Estimates, from a fitted model

compound | ML-estimated elastic constant C44 [GPa]
CaAu | 25
CaNaF3 | 27
Ba2AlCdP3 | 26
Ti2.8087N0.1793Al0.996Fe0.02 | 75
Os5AsB2 | 130
HfNiF6 | 33
Mn3Bi2(SiO4)3 | 49
Ni2.736Pd0.304Al0.88Ta0.08 | 120